an ML model of a calculation of effective masses (r2SCAN on HSE06's structure, without spin-orbit coupling) gives SiSnTe2Se2 in P-1 an average effective mass of holes of 0.89 m_0.

ML-DFT-r2SCAN predicts that the (100) surface plane of orthorhombic DyCoO3 in Pnma, orthorhombic (from the bulk band edges) (remark: 4f levels left out) has an IP of 6.24 eV.

ML-DFT-r2SCAN gives AuGa on top of SiGe (110) an areal energy density of the interface of 0.72 J/m^2.

ML-revTPSS predicts that CaMgNi4 in F-43m has a formation enthalpy of -0.14 eV/atom.